Surrogate-model predictions

Within surrogate r2SCAN+rVV10, an I-42m V3S(100)/F-43m BP(110) stack (remark: this method failed a lab check: work of separation) is found to have a W_sep of 3.09 J/m2. an I4/mmm Ba2ZrO4(110)/I4/mmm Rb2HgO2(001) stack was studied in surrogate r2SCAN+rVV10, where its W_sep equals 0.31 J/m2. P63/mmc Tm(0001) on P-3m1 HfTe2(0001) was studied in surrogate r2SCAN+rVV10, where its W_sep equals 1.82 J/m2. Within surrogate r2SCAN+rVV10, a Fm-3m Pd(100)/Fm-3m La(111) stack is found to have a W_sep of 4.26 J/m2. Within surrogate r2SCAN+rVV10, a Pm-3m SrHg(100)/Fd-3m Si(100) stack (remark: this method failed a lab check: work of separation) is found to have a W_sep of 3.02 J/m2. a P6/mmm YGa2(10-11)/P21/m HfTe3(001) stack was studied in surrogate r2SCAN+rVV10, where its W_sep equals 1 J/m2. Pnma Cr3C2(101) on I-42d CuGaSe2(101) was studied in surrogate r2SCAN+rVV10 (remark: this method failed a lab check: work of separation), where its W_sep equals 2.13 J/m2. a Pm-3m ScPt3(100)/R-3m LaCuO2(01-12) stack was studied in surrogate r2SCAN+rVV10 (remark: this method failed a lab check: work of separation), where its W_sep equals 1.72 J/m2. Within surrogate r2SCAN+rVV10, R-3m PtCoO2(01-12) on P212121 KAs(010) (remark: this method failed a lab check: work of separation) is found to have a W_sep of 0.65 J/m2. Pm-3m BaMoO3(110) on Cmcm Sr2Ta2O7(010) was studied in surrogate r2SCAN+rVV10 (remark: this method failed a lab check: work of separation), where its W_sep equals 1.1 J/m2. Pm-3m CoGa(110) on Fm-3m LaBi(100) was studied in surrogate r2SCAN+rVV10, where its W_sep equals 1.44 J/m2. Fm-3m Co2MnSi(110) on Im-3m W(110) was studied in surrogate r2SCAN+rVV10, where its W_sep equals 5.17 J/m2. Within surrogate r2SCAN+rVV10, Pm-3m KMgH3(110) on P-3m1 Ba3MgNb2O9(11-20) is found to have a W_sep of 1.46 J/m2. a Fm-3m ZrC(100)/P63/mcm Sc5Si3(10-10) stack was studied in surrogate r2SCAN+rVV10, where its W_sep equals 2.26 J/m2. Within surrogate r2SCAN+rVV10, Fm-3m Al(100) on P21/c La2Si2O7(001) (remark: this method failed a lab check: work of separation) is found to have a W_sep of 1 J/m2. Within surrogate r2SCAN+rVV10, an I4/mmm Sr3Ti2O7(001)/F-43m ScPdSb(100) stack is found to have a W_sep of 0.72 J/m2. Within surrogate r2SCAN+rVV10, a Fm-3m Co2MnSi(111)/P4/nmm ThOS(001) stack (remark: this method failed a lab check: work of separation) is found to have a W_sep of 1.71 J/m2. Within surrogate r2SCAN+rVV10, P4/mmm TiAlN2(110) [rock salt (100)] on P-3m1 TiSe2(0001) is found to have a W_sep of 1.21 J/m2. a R-3c Zr3O(0001)/P63/mmc Re(0001) stack was studied in surrogate r2SCAN+rVV10, where its W_sep equals 5.02 J/m2. CuPd(110) on CoO-ended PtCoO2(01−11) (delafossite structure) was studied in surrogate r2SCAN+rVV10 (remark: this method has passed no lab check, and failed one on pairs that react), where its W_sep equals 2.53 J/m2. Within surrogate r2SCAN+rVV10, a R-3m B(01-12)/P-31m CdAs2O6(10-10) stack is found to have a W_sep of 5.11 J/m2. Within surrogate r2SCAN+rVV10, an I4/mcm CoSn2(101)/Fm-3m Al(111) stack is found to have a W_sep of 1.49 J/m2. Within surrogate r2SCAN+rVV10, a P6422 TaSi2(10-10)/Pm-3m ScF3(110) stack (remark: this method failed a lab check: work of separation) is found to have a W_sep of 1.06 J/m2. Within surrogate r2SCAN+rVV10, a Fm-3m Al(100)/Im-3m W(110) stack is found to have a W_sep of 4.41 J/m2.